compound & symmetry & theory & estimated band gap [eV] \\
\hline
La$_{3}$CNF$_{2}$ & R3m & ML-HSE & 1.49 \\